amorphous lanthanum bismuth silicon niobium oxide (Bi/(La+Bi+Si+Nb) = 0.25, Si/(La+Bi+Si+Nb) = 0.22, Nb/(La+Bi+Si+Nb) = 0.18) / ML-r2SCAN+rVV10 (remark: a learned potential made the glass) / formation energy -2.91 eV/atom
amorphous B43Ni16H35O6 at 2.606 g/cm³ / ML-r2SCAN+rVV10 (remark: a learned potential made the glass) / formation energy 0.02 eV/atom
a-Se-Ge-S (43 at.% Ge and 12 at.% S, balance Se) / ML-r2SCAN+rVV10 (remark: a learned potential made the glass) / formation energy -0.17 eV/atom
amorphous In65Pt25Sn10 oxide / ML-r2SCAN+rVV10 (remark: a learned potential made the glass) / formation energy -1.72 eV/atom
amorphous Sn52Al27C21 oxide / ML-r2SCAN+rVV10 (remark: a learned potential made the glass) / formation energy -2.16 eV/atom
a-Te-Si-Zr (20 at.% Si and 17 at.% Zr, balance Te) / ML-r2SCAN+rVV10 (remark: a learned potential made the glass) / formation energy -0.25 eV/atom
amorphous Mo60B28Nb12 / ML-r2SCAN (remark: a learned potential made the glass) / formation energy -0.02 eV/atom
a-TiSiBON (23.1 at.% Ti, 12.7 at.% Si, 2.7 at.% B, 33.2 at.% O and 28.3 at.% N) / ML-r2SCAN+rVV10 (remark: a learned potential made the glass) / formation energy -2.25 eV/atom